Machine-learning estimates, not calculations

crystal; functional; work of separation [J m-2]
P-3m1 Ta2C(10-10) on P-3m1 Ti2O(10-10); ML-predicted r2SCAN+rVV10; 8.7